At the ML-r2SCAN+rVV10 level, Se6TiZr2 (space group #12) shows a C44 of 25.8 GPa.

According to ML-r2SCAN, AgMgSc2 (space group #123) has a C44 of 54.2 GPa.

At the ML-r2SCAN level, CuPdSb2 (space group #164) shows a C44 of 32.1 GPa.

According to ML-r2SCAN+rVV10, MgAlIn2Sn4 (space group I-42d) has a C44 of 10.1 GPa.